Surrogate-model predictions

Q: What does ML-estimated HSE06 give for magnesium substituting for scandium beside hafnium on the scandium site in bixbyite Sc2O3 (remark: shallow levels aren't counted)?
A: The (0/-2) level measured from the valence band maximum is 5.46 eV.

Task: estimate the ML-HSE06 result for a nearest-neighbor pair of carbon in place of one fluorine atom and arsenic substituting for calcium in fluorite CaF2 (remark: shallow levels aren't counted).
Answer: transition level above valence band (+2/+1) 4.43 eV

Task: estimate the ML-estimated HSE06 result for Te on the O sublattice and a single B atom replacing Al on neighbouring sites in α-Al2O3 (remark: shallow levels aren't counted).
Answer: thermodynamic +2/+1 level above the valence band 1.99 eV

Q: What does surrogate HSE06 give for the 1NN complex of the Mn_i defect with interstitial Be in monoclinic HfO2 (remark: shallow levels aren't counted)?
A: The transition level above valence band (+1/-1) is 4.7 eV.

Q: What does ML-HSE06 give for H at an interstitial site directly beside a single Ti atom replacing B in BN (F-43m) (remark: shallow levels aren't counted)?
A: The 0/-1 thermodynamic level (from VBM) is 4.82 eV.

Task: estimate the surrogate HSE06 result for the As_Si-Co_i complex in diamond cubic Si (Fd-3m) (remark: shallow levels aren't counted).
Answer: ε(+1/0) − E_V 0.85 eV

Task: estimate the surrogate HSE06 result for a complex of one P atom in place of a host Hf atom and substitutional Al on the Si site at nearest-neighbour separation in HfSiO4 (I41/amd) (remark: shallow levels aren't counted).
Answer: location of ε(+1/0) above the valence band edge 0.5 eV

Task: estimate the ML-estimated HSE06 result for Sb on Ti's site next to interstitial Co in rutile (TiO2) (remark: shallow levels aren't counted).
Answer: thermodynamic +1/0 level above the valence band 3.04 eV

Task: estimate the ML-HSE06 result for a single Lu atom replacing Ge and B substituting for Ge on neighbouring sites in rutile GeO2 (remark: shallow levels aren't counted).
Answer: thermodynamic charge transition level (+1/0) from the valence band 0.21 eV

Q: What does ML-estimated HSE06 give for the Ag_Zn substitutional defect as a nearest neighbour of interstitial N in ZnTe (F-43m) (remark: shallow levels aren't counted)?
A: The transition level above valence band (-1/-2) is 0.99 eV.

Q: What does ML-estimated HSE06 give for Cl on C's site next to interstitial Li in 4H-SiC (remark: shallow levels aren't counted)?
A: The +4/+2 level relative to the VBM is 1.04 eV.

Q: What does estimated HSE06 give for Ga on O's site next to Ge on Y's site in cubic Y2O3 (remark: shallow levels aren't counted)?
A: The transition level above valence band (+2/+1) is 3 eV.

Q: What does estimated HSE06 give for the F_i-O_i complex in diamond (remark: shallow levels aren't counted)?
A: The ε(-1/-3) − E_V is 5.11 eV.

Task: estimate the ML-predicted HSE06 result for a N interstitial beside a Cr interstitial in wurtzite BeO (remark: shallow levels aren't counted).
Answer: 0/-1 charge-state transition energy above the VBM 6.63 eV

Task: estimate the surrogate HSE06 result for Zn occupying one Ga site and the Br_O substitutional defect side by side in β-Ga2O3 (remark: shallow levels aren't counted).
Answer: thermodynamic charge transition level (+1/0) from the valence band 0.62 eV

Q: What does ML-predicted HSE06 give for the Hf_Ga-V_Ga pair in InGaZnO4 (P2/m) (an ordered alloy) (remark: shallow levels aren't counted)?
A: The ε(+1/-1) − E_V is 1.3 eV.